Approximate values from a learned model for real and hypothetical materials (not simulated directly).

InGaPF₆ [C2] by ML-r2SCAN+U -> second-order elastic constant C11 34 GPa
yttrium zinc tin antimonide Y₃ZnSn₄Sb₂ [P4/mmm] by ML-r2SCAN+rVV10 -> second-order elastic constant C11 105 GPa